| Formula | Theory | Remark | Estimated optical band gap (Tauc) [eV] |
|---|---|---|---|
| glassy Ag16Ga11Se43Te30 | ML-r2SCAN with HSE06's shift | a learned potential made the glass; this method failed a lab check | 0.59 |
| glassy 50SiO2–42CaO–8TiO2 (mol%) | ML-r2SCAN with HSE06's shift | a learned potential made the glass; this method failed a lab check | 4.66 |
| glassy 78.6Nb2O5–21.4SrO (mol%) | ML-r2SCAN with HSE06's shift | a learned potential made the glass; this method failed a lab check | 4.21 |
| amorphous Si94Zr6 oxynitride with 20% N | ML-r2SCAN with HSE06's shift | a learned potential made the glass; this method failed a lab check | 4.79 |
| glassy 49.7SnO2–42.2ZnO–8.1In2O3 (mol%) | ML-r2SCAN with HSE06's shift | a learned potential made the glass; this method failed a lab check | 2.13 |
| glassy 49.2Al2O3–41.3MgO–9.5K2O (mol%) | ML-r2SCAN with HSE06's shift | a learned potential made the glass; this method failed a lab check | 4.95 |
| glassy Sn19Se81 | ML-r2SCAN with HSE06's shift | a learned potential made the glass; this method failed a lab check | 1.28 |
| glassy Si0.63Y0.37O0.674N0.76 | ML-r2SCAN with HSE06's shift | a learned potential made the glass; this method failed a lab check | 4.40 |
| glassy 67.5HfO2–25.8Nb2O5–6.6Ta2O5 (mol%) | ML-r2SCAN with HSE06's shift | a learned potential made the glass; this method failed a lab check | 4.34 |
| amorphous Zr42Ti34Sc24 oxide | ML-r2SCAN with HSE06's shift | a learned potential made the glass; this method failed a lab check | 4.37 |
| amorphous Ge38In62 | ML-r2SCAN with HSE06's shift | a learned potential made the glass; this method failed a lab check | 0.35 |
| melt-quenched amorphous Ga36Ti64 | ML-r2SCAN with HSE06's shift | a learned potential made the glass; this method failed a lab check | 2.81 |